ML-DFT-r2SCAN gives AuNi2Y4 (space group #31) a shear modulus of 21.2 GPa.

ML-DFT-r2SCAN gives Ca2Rh2Sb (space group C2/c) a shear modulus of 32.9 GPa.

ML-r2SCAN+U predicts that AgIrNi3O10Sb (space group #146) has a shear modulus of 63 GPa.

ML-DFT-r2SCAN predicts that O4Pb3 (space group #114) has a shear modulus of 18.5 GPa.

ML-DFT-r2SCAN gives Ga2Co10Si3Te15 (space group P-1) a shear modulus of 33.5 GPa.

ML-DFT-r2SCAN gives TiRhAu (space group Cmcm) a shear modulus of 50 GPa.

ML-r2SCAN+U gives FeO6PSb (space group #2) a shear modulus of 55 GPa.

ML-r2SCAN+rVV10 gives CsH4KO8Sb2 (space group #19) a shear modulus of 15.5 GPa.

ML-r2SCAN+D4 gives CrS6Y3 (space group #58) a shear modulus of 50 GPa.

ML-DFT-r2SCAN gives N2Ni2Zr3 (space group #162) a shear modulus of 86 GPa.

ML-DFT-r2SCAN predicts that GaTi4V (space group #11) has a shear modulus of 52 GPa.

ML-DFT-r2SCAN predicts that ordered Hf0.5Zr4.5Sn (space group #2) has a shear modulus of 44.0 GPa.

ML-DFT-r2SCAN gives Os2RbSe2 (space group #139) a shear modulus of 29.6 GPa.

ML-DFT-r2SCAN gives Nb2TaZn (space group #67) a shear modulus of 45.3 GPa.

ML-DFT-r2SCAN predicts that Ag5S7Sr2 (space group #9) has a shear modulus of 15.4 GPa.

ML-DFT-r2SCAN gives N-apatite (Gd5NO12Si3) a shear modulus of 64 GPa.

ML-DFT-PBEsol gives CaN30Pm30S (space group #148) a shear modulus of 93 GPa.

ML-DFT-r2SCAN predicts that Y13Hf2N12 (space group Imm2) has a shear modulus of 108 GPa.

ML-r2SCAN+U gives Cu3O12Y5 (space group #1) a shear modulus of 64 GPa.

ML-r2SCAN+rVV10 gives CaPdSb (space group Pnma) a shear modulus of 35.3 GPa.

ML-DFT-r2SCAN predicts that Ba24LaPd7Pt7Sr (space group #109) has a shear modulus of 9.8 GPa.

ML-r2SCAN+rVV10 predicts that AsGe2Te4 (space group #12) has a shear modulus of 17.8 GPa.

ML-DFT-r2SCAN gives AgP2Ti (space group #123) a shear modulus of 42.8 GPa.

ML-DFT-r2SCAN predicts that MnBe7Sn8Sb16 (space group R-3) has a shear modulus of 28.7 GPa.